K2GeBr4F2 in C2/m, no. 12 was studied in ML-r2SCAN+U+rVV10, where its hole effective mass mh* equals 1.4 m₀.